Machine-learning estimates, not calculations

crystal	system	functional	remark	result
monoclinic HfO2	K_Hf substitutional defect paired with N on the O sublattice at nearest-neighbour distance	surrogate HSE06	shallow levels aren't counted	0/-2 transition level relative to the CBM (downward) 3.16 eV
cubic diamond (C)	O on C's site next to interstitial F	surrogate HSE06	shallow levels aren't counted	energy of the 0/-1 transition below the conduction band bottom 1.64 eV
wurtzite AlN	As-on-N substitution paired with the Sn_Al substitutional defect at nearest-neighbour distance	surrogate HSE06	shallow levels aren't counted	transition level below conduction band (+2/+1) 5.01 eV
α-Al2O3	one Cu atom in an interstitial position and K at a site normally held by Al on neighbouring sites	surrogate HSE06	shallow levels aren't counted	E_C − ε(-1/-3) 0.25 eV